CdSiAsP in I2₁2₁2₁, carbon dopant on an arsenic site, in the growth that favours it most; ML-r²SCAN with HSE06 band edges (remark: further charges may be stable); defect formation energy with E_F halfway between the VBM and CBM: 2.06 eV
Cu₂P₇ in C2/m, oxygen dopant on a phosphorus site; an ML model of the study of a defect (r²SCAN, against HSE06's band edges) (remark: further charges may be stable); defect formation energy for a midgap Fermi level, minimized over the allowed atomic chemical potentials: 2.15 eV
calcium-ferrite-type CaCo₂O₄, chlorine dopant on an oxygen site, in the growth that favours it most; ML-r²SCAN with HSE06 band edges (remark: further charges may be stable); defect formation energy with E_F halfway between the VBM and CBM: 3.17 eV
SrLaAgTeSe₂ in Cmcm, selenium on the tellurium site, in the growth that favours it most; ML-r²SCAN+rVV10 with HSE06 band edges (remark: further charges may be stable); defect formation energy with E_F halfway between the VBM and CBM: 0.14 eV
ordered Ge₀.₅Si₀.₅As in P6₃mc, tin dopant on an arsenic site, in the growth that favours it most; ML-r²SCAN+rVV10 with HSE06 band edges (remark: further charges may be stable); defect formation energy with E_F halfway between the VBM and CBM: 0.85 eV
FeP₄ (iron tetraphosphide) in P2₁/c, carbon dopant on a phosphorus site, in the growth that favours it most; ML-r²SCAN with HSE06 band edges (remark: further charges may be stable); defect formation energy with E_F halfway between the VBM and CBM: 2.01 eV
Rb5Gd2Sc3O10 in Cmcm, Rb vacancy, in the growth that favours it most; ML-r²SCAN+rVV10 with HSE06 band edges (remark: further charges may be stable); defect formation energy with E_F halfway between the VBM and CBM: -0.36 eV
CsTlMgSnO₄ in R3, oxygen vacancy defect; an ML model of the study of a defect (r²SCAN, against HSE06's band edges) (remark: further charges may be stable); defect formation energy for a midgap Fermi level, minimized over the allowed atomic chemical potentials: 1.22 eV
Bi₂Se₂S in Pnma, fluorine dopant on a selenium site, in the growth that favours it most; ML-r²SCAN+rVV10 with HSE06 band edges (remark: further charges may be stable); defect formation energy with E_F halfway between the VBM and CBM: 0.16 eV
Ba₂Cr₄BS₉ in P1, oxygen dopant on a sulfur site, in the growth that favours it most; ML-r²SCAN+rVV10 with HSE06 band edges (remark: further charges may be stable); defect formation energy with E_F halfway between the VBM and CBM: 0.80 eV
Sc4Hf3O12 in P-1, interstitial Ni; an ML model of the study of a defect (r²SCAN, against HSE06's band edges) (remark: further charges may be stable); defect formation energy for a midgap Fermi level, minimized over the allowed atomic chemical potentials: 2.19 eV
B3 magnesium telluride, interstitial hydrogen, in the growth that favours it most; ML-r²SCAN+rVV10 with HSE06 band edges (remark: further charges may be stable); defect formation energy with E_F halfway between the VBM and CBM: 1.97 eV